# Estimates from a network trained on simulations for known or invented materials (not simulated directly)

We ran ML-r2SCAN+U on PuScMoO6 (Fddd) and found that its electron effective mass m* is 2.60 m0. When Fr6GeBr8Cl2 (P2) is calculated with ML-r2SCAN+rVV10, the electron effective mass m* is 1.11 m0.